Estimates, from a fitted model

The accepted ML-estimated band gap of Tl<sub>0.98</sub>Ag<sub>0.02</sub>InS<sub>2</sub> is 2.7 eV.

Importantly, the ML-estimated energy gap of Cr0.54Fe1.46O3 is 1.75 electronvolts.

Bear in mind that Nd<sub>2</sub>GeS<sub>5</sub> has an ML-estimated heat conductivity of 0.0122 W/(cm K).

Meanwhile, the ML-estimated band gap of ZrEr<sub>2</sub>S<sub>5</sub> is 1.48 eV.